Within ML-r²SCAN+rVV10, the Pd4Se(001) (P-421c)/ZnV2O6(201) (C2/m) interface is found to have a potential step due to the interface dipole of -1.06 eV.
Within ML-r²SCAN+rVV10, the LiF(100) (Fm-3m)/LaTaO4(001) (P21/c) interface, fit 2 is found to have a potential step due to the interface dipole of -0.59 eV.
Fm-3m RbCl(110) on Pnma GeSe(100) was studied in ML-r²SCAN+rVV10, where its potential step due to the interface dipole equals -0.60 eV.
the Yb(110) (Fm-3m)/ZrSe3(001) (P21/m) interface was studied in ML-r²SCAN+rVV10, where its potential step due to the interface dipole equals -2.01 eV.
Within ML-r²SCAN+rVV10, the NaF(100) (Fm-3m)/Sr2PdO3(001) (Immm) interface is found to have a potential step due to the interface dipole of 0.03 eV.
the RbBr(100) (Fm-3m)/HfO2(100) (P42/nmc) interface, fit 4 was studied in ML-r²SCAN+rVV10, where its potential step due to the interface dipole equals -0.74 eV.
the CdSe(110) (F-43m)/Pb2ZrTiO6(100) (I4mm) [perovskite (110)] interface was studied in ML-r²SCAN+rVV10, where its potential step due to the interface dipole equals 0.60 eV.
the Zn(0001) (P63/mmc)/InGaP2(100) (P-4m2) [zincblende (110)] interface was studied in ML-r²SCAN+rVV10, where its potential step due to the interface dipole equals -0.39 eV.
Within ML-r²SCAN+rVV10, the BeO(11-20) (P63mc)/BeS(110) (F-43m) interface, fit 3 is found to have a potential step due to the interface dipole of -0.96 eV.
Within ML-r²SCAN+rVV10, P42/mnm GeO2(100) on Cmcm SnSe(010) is found to have a potential step due to the interface dipole of 1.22 eV.
R-3m SrCN2(01-12) on Fdd2 PtF4(010), fit 2 was studied in ML-r²SCAN+rVV10, where its potential step due to the interface dipole equals -4.54 eV.
Within ML-r²SCAN+rVV10, the La2SiO5(100) (P21/c)/Sr2B2O5(001) (P21/c) interface is found to have a potential step due to the interface dipole of -0.16 eV.